{"compound": "AgUS3", "space_group": "C2/m", "system": "U migration by the interstitial mechanism, charge: 1, path: the easiest", "method": "ML-r2SCAN on a learned potential's paths", "diffusion energy barrier [eV]": 1.26}
{"compound": "Ga3 Hf5", "space_group": "Cmmm", "system": "Hf_i diffusion, path: the easiest", "method": "ML-r2SCAN on a learned potential's paths", "diffusion energy barrier [eV]": 0.36}
{"compound": "chromium titanium aluminum carbide", "space_group": "P63/mmc", "system": "Al_i diffusion, path: the easiest", "method": "ML-r2SCAN on a learned potential's paths", "diffusion energy barrier [eV]": 0.30}
{"compound": "Ag2 Co1 Se3", "space_group": "Cc", "system": "silver vacancy hopping, ion charge: 1, path: the easiest", "method": "ML-HSE06 on a learned potential's paths", "diffusion energy barrier [eV]": 0.27}